Estimates for ideal, clean interfaces

Within ML-r2SCAN+rVV10, a MoB(001) (I4_1/amd)/GaSb(110) (F-43m) stack (remark: this method failed a lab check: work of separation) is found to have a separation work of 1.59 J/m^2. P21/m TiS3(10-1) on Fm-3m CeO2(111) was studied in ML-r2SCAN+rVV10, where its separation work equals 0.62 J/m^2. a Cu(111) (Fm-3m)/YIr2(110) (Fd-3m) stack was studied in ML-r2SCAN+rVV10, where its separation work equals 3.39 J/m^2. Within ML-r2SCAN+rVV10, In(101) in contact with V2O5(001) (shcherbinaite type) (remark: this method failed a lab check: a work of adhesion's change between two substrates) is found to have an ideal work of separation (W_sep) of 0.85 J/m^2. a K(110) (Im-3m)/Dy(0001) (P6_3/mmc) stack was studied in ML-r2SCAN+rVV10, where its separation work equals 0.67 J/m^2. a Cu2GeTe3(121) (Imm2)/HfIr3(111) (Pm-3m) stack was studied in ML-r2SCAN+rVV10, where its separation work equals 2.66 J/m^2. V(110) on TiO2-ended BaTiO3(001) (cubic perovskite structure) was studied in ML-r2SCAN+rVV10 (remark: this method failed a lab check: a work of adhesion's change between two substrates), where its ideal work of separation (W_sep) equals 3.42 J/m^2. a SrPd2(110) (Fd-3m)/NiS(02-21) (R3m) stack was studied in ML-r2SCAN+rVV10, where its separation work equals 2.13 J/m^2. Within ML-r2SCAN+rVV10, a PmPo(100) (Fm-3m)/V(100) (Im-3m) stack is found to have a separation work of 2.11 J/m^2. a MoO2(100) (P4_2/mnm)/Cr5B3(101) (I4/mcm) stack was studied in ML-r2SCAN+rVV10, where its separation work equals 3.17 J/m^2. a B6As(01-12) (R-3m)/La2O2S(0001) (P-3m1) stack was studied in ML-r2SCAN+rVV10, where its separation work equals 1.62 J/m^2. Pm-3m BaMoO3(110) on Pnma LaScO3(100) was studied in ML-r2SCAN+rVV10 (remark: this method failed a lab check: work of separation), where its separation work equals 2.86 J/m^2. a Bi(01-12) (R-3m)/Zn3Mo2O9(001) (P2_1/m) stack was studied in ML-r2SCAN+rVV10 (remark: this method failed a lab check: work of separation), where its separation work equals 0.27 J/m^2. Within ML-r2SCAN+rVV10, P-6m2 TaN(10-11) on Pm-3m SrTl(111) is found to have a separation work of 2.29 J/m^2. Within ML-r2SCAN+rVV10, Cmcm Gd3NbO7(010) on Cmc21 Bi2GeO5(100) is found to have a separation work of 1.53 J/m^2. Li(110) in contact with In2O3(110) (bixbyite structure) was studied in ML-r2SCAN+rVV10 (remark: this method failed a lab check: a work of adhesion's change between two substrates), where its ideal work of separation (W_sep) equals 2.66 J/m^2. Within ML-r2SCAN+rVV10, a SrRuO3(010) (Pnma)/Cu3TaSe4(110) (P-43m) stack (remark: this method failed a lab check: work of separation) is found to have a separation work of 0.91 J/m^2. a TaGe2(0001) (P6_222)/IrSi(101) (Pnma) stack was studied in ML-r2SCAN+rVV10, where its separation work equals 2.91 J/m^2. Pnma Pt2Ge3(100) on Pm-3m PrMg(110) was studied in ML-r2SCAN+rVV10, where its separation work equals 2.9 J/m^2. Within ML-r2SCAN+rVV10, a ZnIn2Te4(100) (I-4)/InGaSb2(001) (P-4m2) [zincblende (100)] stack is found to have a separation work of 0.75 J/m^2. Within ML-r2SCAN+rVV10, P-62m TaN(10-11) on I4/mmm TiGa3(112) is found to have a separation work of 2.85 J/m^2. Within ML-r2SCAN+rVV10, a ScVO4(110) (I4_1/amd)/Si2N2O(010) (Cmc2_1) stack is found to have a separation work of 1.27 J/m^2. a RuAl2(001) (Fddd)/PbTe(111) (Fm-3m) stack was studied in ML-r2SCAN+rVV10, where its separation work equals 1 J/m^2. W(110) in contact with SrO(110) (rock salt type) was studied in ML-r2SCAN+rVV10 (remark: this method failed a lab check: a work of adhesion's change between two substrates), where its ideal work of separation (W_sep) equals 1.89 J/m^2. a LaNi2(110) (Fd-3m)/YbHg(110) (Pm-3m) stack was studied in ML-r2SCAN+rVV10, where its separation work equals 2.37 J/m^2. Pd(001) in contact with Ca-terminated CaSnO3(010) (orthorhombic perovskite type) was studied in ML-r2SCAN+rVV10 (remark: this method failed a lab check: a work of adhesion's change between two substrates), where its ideal work of separation (W_sep) equals 1.22 J/m^2. Within ML-r2SCAN+rVV10, an YScO3(001) (Pnma)/KLuS2(10-14) (R-3m) stack is found to have a separation work of 1.01 J/m^2. Be(0001) in contact with TaC(001) (rock salt type) was studied in ML-r2SCAN+rVV10 (remark: this method has passed no lab check, and failed one on pairs that react), where its ideal work of separation (W_sep) equals 2.07 J/m^2. Within ML-r2SCAN+rVV10, an Ir(111) (Fm-3m)/BaCu2O2(100) (I4_1/amd) stack (remark: this method failed a lab check: work of separation) is found to have a separation work of 1.67 J/m^2. Within ML-r2SCAN+rVV10, Ni(111) in contact with TiAl-terminated Ti3AlN(001) (antiperovskite type) (remark: this method has passed no lab check, and failed one on pairs that react) is found to have an ideal work of separation (W_sep) of 4.18 J/m^2. Within ML-r2SCAN+rVV10, a Sr4As2O(001) (I4/mmm)/InBO3(10-14) (R-3c) stack is found to have a separation work of 1.16 J/m^2. Pm-3m BaZrO3(100) on P-62m CaAgP(10-10) was studied in ML-r2SCAN+rVV10, where its separation work equals 1.57 J/m^2.